Properties predicted by machine learning for real and hypothetical materials (not first-principles results).

glassy Ta46C54 (at.%); ML-r2SCAN meta-GGA (remark: a learned potential made the glass; the modulus is about 15% above a fully relaxed glass's); Young's modulus 216 GPa
La3Cd2AgGeSe9 in Cm, migration of the silver interstitial, ion charge: 1, path: the easiest; ML-HSE06 on a learned potential's paths; activation barrier for hopping 0.27 eV
CsIr2B2 in I4/mmm; ML-r2SCAN meta-GGA; modulus of elasticity in shear 41.1 GPa
NaVGaCoO6 in Cc; ML-r2SCAN meta-GGA; κL (avg., isotopically pure, 300 K, r2SCAN-BTE) 5.5 W/(m K)
Ti2TaO2N in Amm2; ML-r2SCAN meta-GGA; estimated VBM–CBM gap 0.00 eV
amorphous Ga59B41 oxide; ML-r²SCAN+rVV10 (remark: a learned potential made the glass); formation energy per atom (E_form) -2.20 eV per atom
Mn3OBr3 in I-43m, neutral bromine vacancy (VBr), Br-rich growth conditions; ML-r2SCAN meta-GGA; energy of formation 3.55 eV
Co(10-10)–ML WSi2N4 interface; ML-r²SCAN+rVV10; unrelaxed separation energy per unit area 0.54 J/m²
ThSiS4 in P2_1/c; ML-HSE06 with spin-orbit coupling where it matters, averaged at 300 K, over all directions; ⟨mh*⟩ (HSE06) 1.32 m0
P-3m1 TiSe2(0001)/C2/c VS4(11-1) interface; ML-r²SCAN+rVV10 with HSE06 band edges (remark: this method failed a lab check); Schottky barrier Φn 1.35 eV
junction between BaxSr1−xHfO3 (x = 0.5) and LaScO3 grown on SrTiO3(001); an ML model of a dielectric-dependent hybrid+SOC (remark: this method failed a lab check); hole barrier from Ba0.5Sr0.5HfO3 into LaScO3 -0.49 eV
glassy (Ta2O5)0.356(Al2O3)0.339(HfO2)0.186(SiO2)0.119; ML-r²SCAN+rVV10 (remark: a learned potential made the glass); formation energy per atom (E_form) -3.15 eV per atom
Te15H19NO3 in P2_1; ML-r²SCAN+rVV10; E_form -0.28 eV per atom
Ni(111)–ML WSe2 interface; ML-r²SCAN+rVV10; unrelaxed separation energy per unit area 1.07 J/m²
glassy (Al2O3)0.477(GeO2)0.462(Ta2O5)0.062; an ML model of a learned potential; ρ_mass 3.70 g/cm^3
Sn6Au7 in P-1, neutral Au vacancy, Au-rich; ML-r2SCAN meta-GGA; energy of formation 0.49 eV